Machine-learning estimates, not calculations

{"compound": "cubic TiW(111) [bcc (111)]/monoclinic ZrTe3(001) junction", "method": "surrogate r²SCAN+rVV10", "work of separation [J/m2]": 2.7}
{"compound": "body-centered tetragonal In(101)/orthorhombic BiVO4(001) junction", "method": "surrogate r²SCAN+rVV10", "remark": "this method failed a lab check: work of separation", "work of separation [J/m2]": 0.62}
{"compound": "Mn5Si3-type Y5Si3(0001)/fcc Al(111) junction", "method": "surrogate r²SCAN+rVV10", "work of separation [J/m2]": 1.98}
{"compound": "diamond-structured C(001)/Li(110) interface", "method": "surrogate r²SCAN+rVV10", "remark": "this method failed its lab check", "work of separation [J/m2]": 2.6}
{"compound": "cubic Ag3PO4(110)/monoclinic ScTaO4(010) junction", "method": "surrogate r²SCAN+rVV10", "work of separation [J/m2]": 0.96}
{"compound": "tetragonal MnGa(001)/cubic ScPt3(110) junction", "method": "surrogate r²SCAN+rVV10", "work of separation [J/m2]": 4.62}
{"compound": "cubic RbCaF3(100)/cubic SrSe(100) junction", "method": "surrogate r²SCAN+rVV10", "work of separation [J/m2]": 0.79}
{"compound": "tetragonal Sn(110)/rhombohedral RbTmS2(10-14) junction", "method": "surrogate r²SCAN+rVV10", "remark": "this method failed a lab check: work of separation", "work of separation [J/m2]": 0.64}
{"compound": "Fm-3m SnTe(110) on P42/mnm FeGa3(001)", "method": "surrogate r²SCAN+rVV10", "work of separation [J/m2]": 1.19}
{"compound": "trigonal Ti6O(0001)/CsCl-type TbZn(100) junction", "method": "surrogate r²SCAN+rVV10", "work of separation [J/m2]": 3.41}
{"compound": "cubic LaNi2(110)/hexagonal V2AlC(0001) junction", "method": "surrogate r²SCAN+rVV10", "work of separation [J/m2]": 3.82}
{"compound": "P42/n Zr3Si(110) on Pm-3m CoAl(110)", "method": "surrogate r²SCAN+rVV10", "work of separation [J/m2]": 3.8}
{"compound": "rhombohedral Bi2GeTe4(0001)/rhombohedral Bi2Te3(0001) junction", "method": "surrogate r²SCAN+rVV10", "work of separation [J/m2]": 0.31}
{"compound": "tetragonal Nb5Te4(100)/cubic La(110) junction", "method": "surrogate r²SCAN+rVV10", "work of separation [J/m2]": 1.77}
{"compound": "I41/amd ZrSiO4(110) on I-42d CuAlTe2(001)", "method": "surrogate r²SCAN+rVV10", "work of separation [J/m2]": 0.24}
{"compound": "tetragonal Cr5B3(001)/orthorhombic SrBi2Ta2O9(100) junction", "method": "surrogate r²SCAN+rVV10", "remark": "this method failed a lab check: work of separation", "work of separation [J/m2]": 3.88}
{"compound": "Pm-3m ScPd3(100) on Im-3m Mo(100)", "method": "surrogate r²SCAN+rVV10", "work of separation [J/m2]": 4.02}
{"compound": "P42/mnm FeGa3(001) on I4/mcm RbN3(001)", "method": "surrogate r²SCAN+rVV10", "work of separation [J/m2]": 0.54}
{"compound": "tetragonal Ta2Ni(110)/α-MoGe2(001) junction", "method": "surrogate r²SCAN+rVV10", "work of separation [J/m2]": 4.27}
{"compound": "cubic GaP(100)/antiperovskite K3AuO(110) junction", "method": "surrogate r²SCAN+rVV10", "work of separation [J/m2]": 0.99}
{"compound": "delafossite CuCrO2(1-102)/cubic TiCoSb(110) junction", "method": "surrogate r²SCAN+rVV10", "work of separation [J/m2]": 1.44}
{"compound": "antiperovskite Na3OCl(100)/cubic NaF(100) junction", "method": "surrogate r²SCAN+rVV10", "work of separation [J/m2]": 0.76}
{"compound": "CaO(110)/Pt(001) interface", "method": "surrogate r²SCAN+rVV10", "remark": "this method failed a lab check: a work of adhesion's change between two substrates", "work of separation [J/m2]": 2.07}
{"compound": "hexagonal YCu5(11-21)/fcc Rh(110) junction", "method": "surrogate r²SCAN+rVV10", "work of separation [J/m2]": 3.99}